Estimates, from a fitted model

Table. ML-estimated elastic modulus [gigapascals].
Rb4Ca3Ge2O5: 60
Co2.49Mn0.51Ga: 191
Eu(HO)2: 63
NdV4CN4 (Fm-3m): 315
Ni3Zn: 182
PdCr2: 204
CoNiGe: 174
Sr3HWN3: 88